{"formula": "Fe11 Se1 Si4 V7 Zn1", "sg": "P31m, #157", "xc": "ML-r²SCAN", "cohesive energy [eV atom⁻¹]": 4.7}